Rough figures, taken from calculations and perturbed at random

MgO (Fm-3m), F on O's site next to Ti on Mg's site; approximate hybrid DFT (HSE06); transition level above valence band (+3/+2): 2.36 eV
hexagonal boron nitride, C_B-H_i pair; approximate hybrid DFT (HSE06); transition level above valence band (+2/0): 1.64 eV
ferroelectric orthorhombic hafnium oxide, Al_Hf-Sr_Hf pair; approximate hybrid DFT (HSE06) (remark: the host may rearrange around Al_Hf–Sr_Hf(-1)); transition level above valence band (-1/-3): 1.47 eV
zinc-blende aluminum arsenide (F-43m), Si_Al-Si_Al pair; approximate hybrid DFT (HSE06); binding energy (positive if they attract) (Si_Al(+1) + Si_Al(+1) + 2 e⁻ → Si_Al–Si_Al(0)): 0.41 eV
2H-WSe2 (P63/mmc), Re on W's site next to a vacancy of Se; approximate hybrid DFT (HSE06) (remark: the donor level of Re_W is probably too deep); binding energy (positive if they attract) (Re_W(+1) + v_Se(0) → Re_W–v_Se(+1)): 0.13 eV
α-quartz silica, Mg_Si-F_i pair; approximate hybrid DFT (HSE06) (remark: Mg_Si–F_i(+1) can rearrange into a lower defect; the host may rearrange around Mg_Si–F_i(+1); Mg_Si–F_i(0) can rearrange into a lower defect; Mg_Si–F_i can rearrange into a lower defect); transition level below conduction band (+1/0): 6.31 eV
hexagonal lanthanum oxide, migration of the Fe_La–v_La pair, triply negative, unpaired electrons: 5; approximate DFT (r2SCAN); migration barrier (within the (0 0 1) plane): 1.39 eV
beta-gallium oxide, In_Ga-O_i pair; approximate hybrid DFT (HSE06); binding energy (positive if they attract) (In_Ga(0) + O_i(0) → In_Ga–O_i(0)): 0.16 eV
theta-alumina, Hf_Al-N_O pair; approximate hybrid DFT (HSE06) (remark: the host may rearrange around Hf_Al–N_O(+3)); binding energy (positive if they attract) (Hf_Al(+1) + N_O(+2) → Hf_Al–N_O(+3)): -1.28 eV
wurtzite BeO (P63mc), Li on Be's site next to Li on Be's site; approximate hybrid DFT (HSE06); binding energy (positive if they attract) (Li_Be(0) + Li_Be(0) → Li_Be–Li_Be(0)): 0.65 eV
diamond cubic silicon (Fd-3m), Sn_Si-F_i pair; approximate hybrid DFT (HSE06); transition level above valence band (+1/-1): 1.18 eV
wurtzite gallium nitride, migration of the Be_Ga–v_Ga pair, net charge -4; approximate DFT (r2SCAN) (remark: The guest and the vacancy have formal charges of one sign, so they may repel, and be kept together only by the definition); migration barrier (within the (0 0 1) plane): 2.04 eV
zinc-blende boron arsenide, diffusion of interstitial vanadium, singly positive, unpaired electrons: 2; approximate hybrid DFT (HSE06); migration barrier (in all three dimensions): 2.94 eV
zinc-blende gallium arsenide (F-43m), Mg_Ga-Si_As pair; approximate hybrid DFT (HSE06); binding energy (positive if they attract) (between neutral defects): 0.21 eV
HZO (HfZrO4) (Pc), Sc_Hf-Si_Hf pair, ordered mixed crystal; approximate hybrid DFT (HSE06); transition level below conduction band (0/-1): 4.26 eV
rhombohedral yttrium oxyfluoride, diffusion of interstitial phosphorus, net charge +5; approximate DFT (r2SCAN) (remark: r2SCAN's barrier changed by -0.77 eV from the smaller supercell to the larger, so it may not be converged in the cell's size; In r2SCAN another form that isn't compact lies up to 0.1 eV below the one that the barrier counts from; In r2SCAN the search met a form with two or more host atoms on other elements' sites, 4.0 eV under the path's top; The r2SCAN search in 96 sites also met a path whose top is at only about 1.8 eV; The lowest form's or the saddle's largest moves, in the smaller cell and then in HSE06, add up to over 0.8 Å, so HSE06's value is less sure); migration barrier (within the (0 0 1) plane): 1.7 eV